These calculated values have been blurred a little, so none is exact

When the P-on-Ge substitution in the first coordination shell of substitutional N on the Ge site in germanium is calculated with approximate HSE06, the pair binding energy for a Fermi level at the valence band's top is 0.35 eV.
We ran approximate HSE06 on Al occupying one Zr site immediately neighbouring one F atom in an interstitial position in m-ZrO2 (remark: Al_Zr–F_i(0) can rearrange into a lower defect; Al_Zr–F_i can rearrange into a lower defect; the host may rearrange around F_i(0); F_i can rearrange into a lower defect) and found that its complex binding energy, Al_Zr(0) + F_i(0) → Al_Zr–F_i(0) is 2.15 eV.
We ran approximate HSE06 on a single Ti atom replacing Hf with an empty O lattice site as its nearest neighbour in HfO2 (Pca21) and found that its reaction energy gain for Ti_Hf(-1) + v_O(0) → Ti_Hf–v_O(-1) is -0.28 eV.
When a nearest-neighbor pair of a V_Al vacancy and F at an O site in alpha-Al2O3 is calculated with approximate HSE06 (remark: v_Al can rearrange into a lower defect), the neutral complex dissociation energy is 8.76 eV.
When the 1NN complex of the V_O defect with Li occupying one Ga site in β-Ga2O3 is calculated with approximate HSE06, the pair binding energy at total charge +2 is 1.23 eV.
When P occupying one N site and a single C atom replacing Ga on neighbouring sites in wurtzite GaN is calculated with approximate HSE06 (remark: C_Ga–P_N(+5) may not be converged; C_Ga–P_N can rearrange into a lower defect), the binding energy when E_F lies at the valence band's top is 2.81 eV.
We ran approximate HSE06 on the nearest-neighbour configuration of B at a site normally held by C and one Sc atom in place of a host Si atom in 4H-SiC (P63mc) (remark: B_C–Sc_Si can rearrange into a lower defect) and found that its charge-neutral pair binding energy is 1.4 eV.
We ran approximate HSE06 on a F_O substitution next to a Sn atom occupying a Si site in α-quartz SiO2 (remark: the host may rearrange around F_O–Sn_Si(-1)) and found that its binding energy for F_O(-1) + Sn_Si(0) → F_O–Sn_Si(-1) is 2.57 eV.
When the N-on-O substitution paired with a single Al atom replacing La at nearest-neighbour distance in hexagonal La2O3 is calculated with approximate HSE06, the binding energy for E_F pinned at the conduction band's bottom is -0.46 eV.
When substitutional La on the Zr sublattice next to N in place of one O atom in HfZrO4 (Pc) (an ordered alloy) is calculated with approximate HSE06 (remark: the host may rearrange around La_Zr–N_O(+6); La_Zr–N_O(+6) may not be converged; the host may rearrange around La_Zr(+1); the host may rearrange around N_O(+5); N_O(+5) may not be converged), the binding energy (positive if they attract) (La_Zr(+1) + N_O(+5) → La_Zr–N_O(+6)) is 1.32 eV.
When a complex of a B atom occupying a Ga site and a Ga vacancy in zinc-blende GaAs (F-43m) is calculated with approximate HSE06 (remark: B_Ga–v_Ga can rearrange into a lower defect; v_Ga can rearrange into a lower defect), the neutral complex dissociation energy is -0.04 eV.